{"compound": "Sr5GeSb2", "space_group": "Pnma", "system": "Ge vacancy", "method": "ML-r2SCAN+rVV10 with HSE06 band edges", "remark": "further charges may be stable", "ε(-/0) − E_v [eV]": 1.05}
{"compound": "La3Tl", "space_group": "Fm-3m", "method": "ML-r2SCAN", "free-carrier plasma frequency [eV]": 3.76}
{"compound": "a-Sn0.53In0.29B0.18O1.77", "method": "ML-r2SCAN", "remark": "a learned potential made the glass", "ε_s": 13.7}
{"compound": "Ca2AlMoO5", "space_group": "Cc", "method": "ML-r2SCAN+U", "electron effective mass m* [m_0]": 0.58}